Machine-learning estimates, not calculations

[ML-predicted r2SCAN+rVV10] Sr(0001) (P6₃/mmc)/Y₅Ge₃(0001) (P6₃/mcm): W_sep = 1.35 J m-2
[ML-predicted r2SCAN+rVV10] Ta(110) (Im3̄m)/HfSiO₄(101) (I4₁/amd) (remark: this method failed a lab check: work of separation): W_sep = 2.04 J m-2
[ML-predicted r2SCAN+rVV10] Mg₃Sb₂(101̄1) (P3̄m1)/RbPrSe₂(101̄1) (R3̄m): W_sep = 0.64 J m-2
[ML-predicted r2SCAN+rVV10] Pm-3m VTc(111) on P-6m2 NbN(10-11): W_sep = 4.77 J m-2
[ML-predicted r2SCAN+rVV10] Fm-3m Cu(100) on Cmcm ScSi(010): W_sep = 2.49 J m-2
[ML-predicted r2SCAN+rVV10] R-3c LaCuO3(01-12) on I4/mmm La2BiO2(101): W_sep = 3.53 J m-2
[ML-predicted r2SCAN+rVV10] Pmmn Cu3Al(100) on P42/mnm CrO2(110): W_sep = 2.09 J m-2
[ML-predicted r2SCAN+rVV10] Im-3m Ta(100) on Cmcm ScGe2(010): W_sep = 4.11 J m-2